Machine-learning estimates for materials that may not exist:

formula  space group  method  absorption of a small sphere in water (400 to 700 nm) [μm²/μm³]
EuCa  Cmcm  ML-r2SCAN meta-GGA  49.6